Estimates from a network trained on simulations (not simulated directly)

Calculations on Li2Sc5Fe2Te2As4 [Cmce] with ML-DFT (r2SCAN) yield an ε2^inter(1.25 eV) of 12.